Surrogate-model predictions for real and hypothetical materials.

[ML-r²SCAN] a-Hf₀.₅Al₀.₃₈P₀.₁₂O₁.₈₇ (remark: a learned potential made the glass): static relative permittivity = 12.5
[ML-r²SCAN] amorphous Hf84Ti12Ta4 oxide (remark: a learned potential made the glass): static relative permittivity = 20.1
[ML-r²SCAN] amorphous hafnium barium aluminum oxynitride (Ba/(Hf+Ba+Al) = 0.35, Al/(Hf+Ba+Al) = 0.03, N/(N+O) = 0.15) (remark: a learned potential made the glass): static relative permittivity = 16.4
[ML-r²SCAN] a-Te₀.₅Al₀.₃₄Ge₀.₁₆O₁.₈₃ (remark: a learned potential made the glass): static relative permittivity = 12.2
[ML-r²SCAN] a-Ge₀.₃₃As₀.₁₇Te₀.₃₉Se₀.₁₁ (remark: a learned potential made the glass): static relative permittivity = 21.4
[ML-r²SCAN] amorphous Si71Sr29 oxynitride with 42% N (remark: a learned potential made the glass): static relative permittivity = 9.0
[ML-r²SCAN] amorphous aluminum magnesium oxynitride (Mg/(Al+Mg) = 0.49, N/(N+O) = 0.31) (remark: a learned potential made the glass): static relative permittivity = 9.8
[ML-r²SCAN] a-Sn₀.₅La₀.₃₉Bi₀.₁₁O₁.₇₅ (remark: a learned potential made the glass): static relative permittivity = 19.2
[ML-r²SCAN] a-Ge₀.₀₇As₀.₀₇Te₀.₂₄Se₀.₆₂ (remark: a learned potential made the glass): static relative permittivity = 14.8
[ML-r²SCAN] a-La₀.₁B₀.₀₈Te₀.₅₁H₀.₃₁ (2.081 g/cc) (remark: a learned potential made the glass): static relative permittivity = 18.0
[ML-r²SCAN] a-In₀.₃₅Ge₀.₃₇Se₀.₂₈ (remark: a learned potential made the glass): static relative permittivity = 27.3
[ML-r²SCAN] a-Zn₀.₄₁In₀.₄₁Ga₀.₁₈Ox (remark: a learned potential made the glass): static relative permittivity = 14.2
[ML-r²SCAN] amorphous aluminum lanthanum boron oxynitride (La/(Al+La+B) = 0.17, B/(Al+La+B) = 0.13, N/(N+O) = 0.42) (remark: a learned potential made the glass): static relative permittivity = 12.3
[ML-r²SCAN] a-Hf₀.₅₉Ge₀.₃₁Si₀.₁O₂ (remark: a learned potential made the glass): static relative permittivity = 12.8
[ML-r²SCAN] a-Te₀.₇₁Al₀.₂₆Hf₀.₀₃O₁.₈₇ (remark: a learned potential made the glass): static relative permittivity = 15.5
[ML-r²SCAN] amorphous Hf62Ir22Al16 oxide (remark: a learned potential made the glass): static relative permittivity = 16.8
[ML-r²SCAN] amorphous N62As38 at 3.029 g/cm³ (remark: a learned potential made the glass): static relative permittivity = 12.7
[ML-r²SCAN] amorphous In31Hf30Al22Te17 oxide (remark: a learned potential made the glass): static relative permittivity = 15.4
[ML-r²SCAN] amorphous Si42Hf34Ti24 oxide (remark: a learned potential made the glass): static relative permittivity = 10.9
[ML-r²SCAN] a-Sn₀.₄₆Ga₀.₃₂Zn₀.₂₂O₁.₆₂ (remark: a learned potential made the glass): static relative permittivity = 13.8
[ML-r²SCAN] amorphous Zn59Sn35Al6 oxide (remark: a learned potential made the glass): static relative permittivity = 14.0
[ML-r²SCAN] amorphous boron silicon oxynitride (Si/(B+Si) = 0.29, N/(N+O) = 0.07) (remark: a learned potential made the glass): static relative permittivity = 3.68
[ML-r²SCAN] amorphous Se92Ti8 oxynitride with 16% N (remark: a learned potential made the glass): static relative permittivity = 10.9
[ML-r²SCAN] amorphous Zn81W10Ti9 oxide (remark: a learned potential made the glass): static relative permittivity = 15.5